# Approximate values from a learned model

We ran ML-r2SCAN+rVV10 on the (110) surface of RbTmCoO3 (Cmcm) and found that its surface energy is 0.80 J/m2.

We ran ML-r2SCAN meta-GGA on a (100) slab of orthorhombic Sc2(TeO3)3 (Pnma) and found that its surface energy is 0.52 J/m2.

We ran ML-r2SCAN meta-GGA on a (11-20) slab of rhombohedral Ba6SbAs2P (R3m) and found that its surface energy is 0.52 J/m2.

We ran ML-r2SCAN meta-GGA on a (105) slab of tetragonal Rh2Co2Al (I4/mmm) and found that its surface energy is 2.17 J/m2.

When a (31-1) slab of monoclinic Ru2W2Se5S (Cm) is calculated with ML-r2SCAN meta-GGA, the surface energy is 0.84 J/m2.

When the (001) surface of PuRbS (P4/nmm) is calculated with ML-DFT (PBEsol), the surface energy is 0.14 J/m2.

When a (112) slab of tetragonal Nb3MoRu (I4mm) is calculated with ML-r2SCAN meta-GGA, the surface energy is 2.84 J/m2.

We ran ML-r2SCAN+rVV10 on a (11-20) slab of trigonal HgZnS2 (P3m1) and found that its surface energy is 0.42 J/m2.